Estimates for ideal, clean interfaces

P21/m HfTe3(001) on I-42d CuAlS2(101) by surrogate r²SCAN+rVV10 (remark: this method failed a lab check: work of separation) -> work of separation 0.3 J m⁻²
Pm-3m TiIr3(110) on I-42d CuGaS2(110) by surrogate r²SCAN+rVV10 (remark: this method failed a lab check: work of separation) -> work of separation 2.7 J m⁻²
hexagonal PtSb (101̄0) deposited on hexagonal K₃Bi (101̄0) by surrogate r²SCAN+rVV10 (remark: this method failed a lab check: work of separation) -> work of separation 0.8 J m⁻²
Pm-3m CuAu3(100) on I4/mcm Cr5B3(001) by surrogate r²SCAN+rVV10 -> work of separation 4.4 J m⁻²
P6/mmm YB2(10-11) on P4132 Mo3Al2C(110) by surrogate r²SCAN+rVV10 -> work of separation 3.9 J m⁻²
tetragonal HfO₂ (001) deposited on monoclinic ScTaO₄ (010) by surrogate r²SCAN+rVV10 -> work of separation 2.2 J m⁻²
MAX-phase Zr₂InN (0001) deposited on bcc Mo (111) by surrogate r²SCAN+rVV10 -> work of separation 3.9 J m⁻²
rhombohedral CaCN₂ (011̄2) deposited on triclinic CaGe₂O₅ (101̄) by surrogate r²SCAN+rVV10 -> work of separation 0.9 J m⁻²